| Crystal | Symmetry | System | Functional | E_vac − E_F [eV] |
|---|---|---|---|---|
| Au2WIn | Fm-3m | (110) surface plane | ML-DFT (r2SCAN) | 4.8 |
| TiV2B2N | Pmmn | (010) surface | ML-DFT (r2SCAN) | 3.4 |